These calculated values have been blurred a little, so none is exact

monoclinic HfO2, nearest-neighbour pair of Al occupying one Hf site and Ba substituting for Hf | approximate HSE06 (remark: the host may rearrange around Al_Hf–Ba_Hf(-1); the host may rearrange around Ba_Hf(0)) | binding energy for Al_Hf(-1) + Ba_Hf(0) → Al_Hf–Ba_Hf(-1): 2.09 eV